Estimated by a model fitted to DFT

{"formula": "C2/c Ta6S(10-1) on F-43m CuCl(110)", "xc": "ML-r²SCAN+rVV10", "remark": "this method failed a lab check: work of separation", "work of separation per unit area [J/m²]": 2}